These calculated values have been blurred a little, so none is exact

approximate HSE06 run on CuAu-I ordered InGaAs2 [P-4m2], Te on As's site next to a vacancy of In, an ordered alloy (remark: v_In can rearrange into a lower defect) finished: binding energy for EF at midgap (isolated defects minus complex) = 1.07 eV
approximate r2SCAN run on polar orthorhombic hafnium(IV) oxide, hafnium-vacancy-assisted migration of hafnium-site strontium, charge state -6 finished: migration energy along [0 0 1] = 2.85 eV
approximate HSE06 run on LiTaO3 [R3c], Mn migration by the interstitial mechanism, rhombohedral, charge +2, unpaired electrons: 5 finished: E_mig for 3D diffusion = 2.48 eV
approximate HSE06 run on α-aluminum(III) oxide, Hᵢ-La_Al associate finished: (2+/+) thermodynamic transition level below the conduction band edge = 7.54 eV